Estimated by a model fitted to DFT

Calculations on a vacancy of O next to interstitial Cu in alpha-quartz SiO2 [P3221] with surrogate DFT-HSE06 yield a complex binding energy ((V_O-Cu_i)^{3+} formed from V_O^{2+} + Cu_i^{+}, > 0 is attractive) of -1.45 eV.
Calculations on the silver-silicon pair (Ag_Si–Si_i) in 4H-SiC with ML-DFT-HSE06 yield a complex binding energy ((Ag_Si-Si_i)^{2-} formed from Ag_Si^{2-} + Si_i^{0}, > 0 is attractive) of 2.74 eV.